Al1 Cd6 La1 Mn1 S2 Se7 (Fdd2)
functional: ML-r2SCAN+rVV10
ΔE to next VB (same spin): 0.03 eV

nickel carbide (NiC₂) (Pa3̄)
functional: ML-r²SCAN
Poisson's ratio ν: 0.31

Ag4 Au24 P3 S2 (F4̄3m)
functional: ML-r²SCAN
DOS at EF: 0.25 per eV per atom

Cd1 La1 O1 Sb1 (P4/nmm)
functional: ML-r²SCAN
elastic modulus c11: 129 GPa

Cu1 O24 P6 Ti4 (P1̄)
functional: ML-r2SCAN+U shifted to the HSE06 gap
Abbe number (νd): 36

As2 O7 V1 (C2/c)
functional: ML-r2SCAN+U
phonon free energy Fph(200 K): 70 meV per atom

intermetallic Sr₃Li₇Fe₂ (R3̄m)
functional: ML-r²SCAN
spectral reflectance R(λ) at 450 nm: 58 %

InP/In0.5Ga0.5P on In0.25Ga0.75As(001)
functional: ML-HSE06 + SOC
predicted bandgap of In₀.₅Ga₀.₅P: 1.7 eV

Ca1 Na4 Se6 Si2 (C2)
functional: ML-r2SCAN shifted to the HSE06 gap
threshold energy for direct absorption of 10 per micrometer: 4.1 eV

Cs1 F1 Np1 Te2 (P2₁/m)
functional: ML-r2SCAN+rVV10
density of states effective mass of holes: 3.5 m₀

LaAu3F12 (R-3c)
functional: ML-HSE06
predicted smallest direct band-gap energy Eg,dir: 4.6 eV

Ba6 In2 Si3 Sn1 (P4̄m2)
functional: ML-r²SCAN
volume: 37 Å3/atom